Machine-learning estimates, not calculations

## Cu2O (Pn-3m), In migration by the interstitial mechanism, cuprite, charge +3
ML-DFT-HSE06 results
migration barrier: 0.61 eV

## tetragonal TiSrO3 (I4/mcm, No. 140), carbon-magnesium pair (C_Ti–Mg_Sr)
ML-DFT-HSE06 results
Eb (> 0 is attractive) for neutral defects: 0.13 eV

## 4H-SiC (P63mc, No. 186), tin-zinc pair (Sn_Si–Zn_Si)
ML-estimated DFT-HSE06 results
Eb (> 0 is attractive) for (Sn_Si-Zn_Si) (q = -2) formed from Sn_Si (q = 0) + Zn_Si (q = -2): -0.05 eV

## cubic Y2O3, hafnium-sodium pair (Hf_Y–Na_Y)
ML-predicted DFT-HSE06 results
Eb (> 0 is attractive) for (Hf_Y-Na_Y) (q = 0) formed from Hf_Y (q = +1) + Na_Y (q = -1): 0.46 eV

## β-Si3N4, lanthanum diffusing interstitially, q = +1
surrogate DFT-r2SCAN results
migration barrier: 0.5 eV

## monoclinic HfO2, phosphorus-hydrogen pair (P_O–H_i)
surrogate DFT-HSE06 results
Eb (> 0 is attractive) for Fermi energy at the conduction band edge: 0.13 eV

## romarchite (SnO), zirconium-tin pair (Zr_Sn–Sn_i)
surrogate DFT-HSE06 results
remark: shallow levels aren't counted
trap depth Ec − Et (+2/0): 0.06 eV

## Si, cobalt-manganese pair (Co_i–Mn_i)
estimated DFT-HSE06 results
Eb (> 0 is attractive) for (Co_i-Mn_i) (q = 0) formed from Co_i (q = 0) + Mn_i (q = 0): 0.75 eV

## 2H-WS2, hafnium-magnesium pair (Hf_W–Mg_W)
ML-DFT-HSE06 results
Eb (> 0 is attractive) for Fermi energy at the conduction band edge: -1.75 eV

## monoclinic ZrO2, lanthanum-oxygen pair (La_Zr–O_Zr)
ML-estimated DFT-HSE06 results
remark: shallow levels aren't counted
trap level Et − Ev (−3/−4): 4.41 eV

## θ-Al2O3 (C2/m), Ge on Al's site next to N on O's site
ML-predicted DFT-HSE06 results
Eb (> 0 is attractive) for neutral defects: 4.38 eV

## ZrHfO4 (Pc, No. 7), arsenic-hydrogen pair (As_O–H_i), atomically ordered alloy
ML-estimated DFT-HSE06 results
remark: shallow levels aren't counted
trap level Et − Ev (+6/+4): 1.65 eV

## zincblende SiGe (F-43m, No. 216), gallium-iron pair (Ga_Si–Fe_i), atomically ordered alloy
ML-estimated DFT-HSE06 results
remark: shallow levels aren't counted
trap level Et − Ev (+1/0): 0.02 eV

## GaAs, carbon-lanthanum pair (C_Ga–La_Ga)
ML-DFT-HSE06 results
remark: shallow levels aren't counted
trap depth Ec − Et (+1/0): 0.13 eV

## zinc-blende ZnS (F-43m), Ta on Zn's site next to interstitial Li
ML-DFT-HSE06 results
Eb (> 0 is attractive) for Fermi energy at the valence band edge: -0.34 eV

## orthorhombic NiSi, V_Si-mediated Al_Si diffusion
surrogate DFT-r2SCAN results
migration barrier: 1.62 eV

## zircon-type HfSiO4, manganese diffusing interstitially, q = +4
estimated DFT-HSE06 results
migration barrier: 0.9 eV

## GaN, nickel-nickel pair (Ni_Ga–Ni_i)
ML-predicted DFT-HSE06 results
Eb (> 0 is attractive) for neutral defects: 2.01 eV

## ZnSe, arsenic-vacancy pair (As_Zn–V_Zn)
ML-estimated DFT-HSE06 results
remark: shallow levels aren't counted
trap level Et − Ev (+1/−1): 0.38 eV

## α-quartz SiO2, arsenic-sodium pair (As_Si–Na_Si)
surrogate DFT-HSE06 results
Eb (> 0 is attractive) for (As_Si-Na_Si) (q = -4) formed from As_Si (q = -1) + Na_Si (q = -3): -1.33 eV

## hexagonal La2O3 (P-3m1), Mg on La's site next to Re on La's site
ML-DFT-HSE06 results
remark: shallow levels aren't counted
trap level Et − Ev (0/−1): 3.93 eV

## Ge, carbon-oxygen pair (C_i–O_i)
ML-predicted DFT-HSE06 results
remark: shallow levels aren't counted
trap level Et − Ev (+1/0): 0.1 eV

## α-BeO, tantalum-iron pair (Ta_Be–Fe_i)
surrogate DFT-HSE06 results
Eb (> 0 is attractive) for (Ta_Be-Fe_i) (q = +2) formed from Ta_Be (q = +1) + Fe_i (q = +1): -0.07 eV

## wurtzite ZnO (P63mc), B on Zn's site next to interstitial C
ML-DFT-HSE06 results
Eb (> 0 is attractive) for neutral defects: 1.3 eV